Surrogate-model predictions

With surrogate r2SCAN+rVV10, we obtain for Zr(10-10) deposited on CuCrO2(11-20) (remark: this method failed a lab check: work of separation) a work of separation (WoS) of 3.91 J/m^2. Calculations on Co2FeSi(111) deposited on Na2PtO2(001) with surrogate r2SCAN+rVV10 (remark: this method failed a lab check: work of separation) yield a work of separation (WoS) of 1.18 J/m^2. With surrogate r2SCAN+rVV10, we obtain for P-31c Ti3O(10-11) on P-6m2 MoP(10-11) a work of separation (WoS) of 4.16 J/m^2. With surrogate r2SCAN+rVV10, we obtain for BaMg2As2(10-11) deposited on LuNiSb(100) a work of separation (WoS) of 1.17 J/m^2. With surrogate r2SCAN+rVV10, we obtain for YGe(001) deposited on ErSb(100) a work of separation (WoS) of 1.19 J/m^2. Calculations on P4/nmm TaMoN(001) on P21/m HfTe3(001) with surrogate r2SCAN+rVV10 yield a work of separation (WoS) of 1.4 J/m^2. With surrogate r2SCAN+rVV10, we obtain for LiPd(10-11) deposited on Al(100) a work of separation (WoS) of 2.76 J/m^2. With surrogate r2SCAN+rVV10, we obtain for TiAl(101) on W2C(111) (ζ-Fe2N structure) (remark: this method has passed no lab check, and failed one on pairs that react) an interfacial cleavage energy of 3.81 J/m^2.